Estimated by a model fitted to DFT

Task: estimate the ML-DFT-HSE06 result for F on O's site next to interstitial Co in wurtzite BeO (space group P63mc) (remark: shallow levels aren't counted).
Answer: (2-/3-) CTL above the VBM 9.5 eV

Q: What does ML-predicted DFT-HSE06 give for a complex of In-site Be and In-site Li in bixbyite indium oxide (space group Ia-3) (remark: shallow levels aren't counted)?
A: The (2-/3-) CTL above the VBM is 2.18 eV.

Task: estimate the ML-DFT-HSE06 result for a complex of Zr-site Al and O-site S in monoclinic zirconia (space group P21/c) (remark: shallow levels aren't counted).
Answer: (+/-) CTL above the VBM 2.3 eV

Q: What does ML-DFT-HSE06 give for Si on B's site next to interstitial Mn in h-BN (space group P63/mmc) (remark: shallow levels aren't counted)?
A: The (0/-) CTL above the VBM is 5.08 eV.